Estimates, from a fitted model

ML-estimated electron effective mass [m₀]
YCd3Sb3: 0.29
MgB3Sb4Ag: 0.47
Pb0.97Eu0.03Te: 0.060
La2.3Ca0.7Te4: 0.54
Dy3Li6As5: 0.46
RbAgSe2: 0.67
Ho2Cs3I9: 1.1
Pb0.73Sr0.27Se: 0.13
Pb0.91Sn0.09Se: 0.048
AgYSe2: 0.58
Sn3In2Cl18: 0.63
BaLa2HfO6: 1.0
Ag0.315Na0.035Bi0.55I2: 0.69
Be2Os0.06C0.94: 0.42
CuI5Te8: 0.71
Ga5Bi3S12: 0.69
Cd1.45In1.1Sn0.3465C0.1035O4: 0.23
Co2MgSe4: 0.9
cubic Ge0.94Si0.06 [No. 227]: 0.078
ZnI1.99O0.01: 0.46
HgKP: 0.079
Y2Nd3Tb3Na2S13: 0.8
Sn3N2: 0.18